crystal & symmetry & system & method & remark & result \\
\hline
amorphous Nb64P21Sb15 oxide & - & - & ML-r2SCAN+rVV10 & a learned potential made the glass & mass per unit volume 4.02 g/cc \\
Zn$_{2}$SnO$_{4}$ (101) [spinel (111)] with an InSb (110) overlayer & - & - & ML-r2SCAN+rVV10 with HSE06 band edges & - & valence band offset ΔE$_{v}$ (positive if lower in Zn$_{2}$SnO$_{4}$) 2.39 eV \\
Ca$_{0.53}$La$_{0.25}$Lu$_{0.22}$ glass & - & - & ML-DFT-r2SCAN & a learned potential made the glass & mass per unit volume 4.07 g/cc \\
amorphous silicon aluminum oxynitride (Si$_{0.56}$Al$_{0.44}$O$_{0.89}$N$_{0.593}$) & - & - & ML-DFT-HSE06 & a learned potential made the glass & estimated band gap including tail states 4.39 eV \\
Ca$_{4}$RhTaO$_{8}$ & #65 & interstitial H atom (H$_{\mathrm{i}}$), Δμ at the growth limit of lowest defect ΔH$_{f}$ & ML-r2SCAN with HSE06 band edges & further charges may be stable & defect formation energy at mid-gap 1.39 eV \\
Au (111)/Ru$_{5}$Si$_{3}$ (100) stack, lattice match 3 & - & - & ML-r2SCAN+rVV10 & this method failed a lab check & ideal work of separation (W$_{sep}$) 2.99 J m-2 \\
CaSc$_{2}$InGe & #129 & (104)-oriented surface & ML-DFT-r2SCAN & - & surface energy γ 0.97 J m-2 \\
TiCuGe & #62 & (101)-oriented surface & ML-DFT-r2SCAN & - & E$_{vac}$ − E$_{F}$ 4.48 eV \\
Sc$_{2}$Sn$_{2}$O$_{7}$/Si$_{3}$Ge stack & - & - & ML-r2SCAN with hybrid band edges & a learned potential made the glass; this method failed a lab check & conduction band offset ΔE$_{c}$ (positive if lower in Si$_{3}$Ge) 0.16 eV \\
amorphous Nb$_{0.4}$Hf$_{0.28}$Y$_{0.22}$Te$_{0.1}$O$_{2.09}$ & - & - & ML-DFT-r2SCAN & a learned potential made the glass & low-frequency dielectric constant 20.3 \\
NaCoH4 & Imma & (011) surface & ML-DFT-r2SCAN & - & surface energy γ 0.42 J m-2 \\
SrBi$_{2}$O$_{4}$ (100) with a CuCrO$_{2}$ (1-102) overlayer & - & - & ML-r2SCAN+rVV10 with HSE06 band edges & - & valence band offset ΔE$_{v}$ (positive if lower in SrBi$_{2}$O$_{4}$) 1.18 eV \\
CoPt on amorphous SiO2 & - & - & ML-DFT-r2SCAN & a learned potential made the glass & unrelaxed work of adhesion 0.58 J m-2 \\
TiMo$_{2}$Ge$_{2}$B$_{4}$ & #71 & - & ML-DFT-r2SCAN & - & estimated electronic band gap 0.00 eV \\
Al$_{2}$Pt$_{2}$O$_{5}$(OH)$_{4}$ & #1 & - & ML-r2SCAN and r2SCAN+rVV10 & - & clamped-ion dielectric permittivity ε(∞) 4.64 \\
YCuO$_{2}$ & #166 & - & ML-DFT-r2SCAN & - & electronic contribution to the dielectric constant from r2SCAN 4.64 \\
RhTa$_{2}$F$_{6}$ & #136 & - & ML-DFT-HSE06 & - & static k value 7.6 \\
ordered Mg$_{0.5}$Hg$_{0.5}$SiP$_{2}$ & #82 & B substituting for Si (BSi) & ML-r2SCAN with HSE06 band edges & further charges may be stable & (0/−1) CTL above the VBM 0.25 eV \\
ScCo$_{8}$B$_{5}$ & #18 & - & ML-DFT-r2SCAN & - & E$_{f}$ -0.31 eV per atom \\
In$_{0.875}$Ga$_{0.125}$As$_{0.4375}$P$_{0.5625}$/ZnSSe (37.5% Se) heterojunction, pseudomorphic on GaAs(001) & - & - & ML-HSE06 with spin–orbit coupling & this method failed a lab check & conduction band offset ΔE$_{c}$ (positive if lower in In$_{0.875}$Ga$_{0.125}$As$_{0.4375}$P$_{0.5625}$) 0.58 eV \\
Pbca ZnSb(100) on P63/mmc WSe2(0001) & - & - & ML-r2SCAN+rVV10 with HSE06 band edges & - & valence band offset ΔE$_{v}$ (positive if lower in WSe$_{2}$) 0.19 eV \\
YCoAl$_{3}$ & #62 & - & ML-DFT-r2SCAN & - & estimated electronic band gap 0.00 eV \\
amorphous Si$_{0.47}$Lu$_{0.41}$Zr$_{0.12}$O$_{1.8}$ & - & - & ML-r2SCAN+rVV10 & a learned potential made the glass & mass per unit volume 5.50 g/cc \\
Ir(111) on Hf-ended HfB2(0001) (aluminium diboride structure) & - & - & ML-r2SCAN+rVV10 & this method failed a lab check & separation work 6.30 J m-2 \\
a-SiO$_{2}$/(Tb,P)O$_{x}$/a-HfO$_{2}$ (Tb:P = 50:50 in the interlayer) & - & - & ML-DFT-r2SCAN & a learned potential made the glass; this method failed a lab check; the HfO2 is largely crystalline & ΔV$_{th}$ -0.333 V \\
PrBi$_{3}$O$_{6}$ & #148 & - & ML-DFT-r2SCAN & - & hole effective mass 2.83 m₀ \\
YCdInS$_{4}$ & #74 & (017)-oriented surface & ML-DFT-r2SCAN & - & surface energy γ 0.58 J m-2 \\
Ir solute in Pt at 600 K & - & - & ML-DFT-r2SCAN & - & grain boundary segregation free energy 0.05 eV \\
amorphous Zr86Al12Ni2 & - & - & ML-DFT-r2SCAN & a learned potential made the glass; the modulus is about 15% above a fully relaxed glass's & Young's modulus 74 GPa \\
ZnFeOs & #74 & (121)-oriented surface & ML-DFT-r2SCAN & - & surface energy γ 2.03 J m-2 \\
CuFe2ScS4 & I-42m & at 300 K & ML-DFT-r2SCAN & - & κ$_{lat}$ without phonon-isotope scattering 4.9 W/(m K) \\
Y$_{2}$CuAl$_{4}$TiO$_{12}$ & #38 & - & ML-DFT-r2SCAN & - & G-modulus 106 GPa \\